# Approximate values from a learned model for possibly hypothetical materials

Q: What does ML-r2SCAN+U give for Nd2Zn2CrNiSbO10 (space group Pm)?
A: The effective mass of a hole (m*_h) is 4.9 m₀.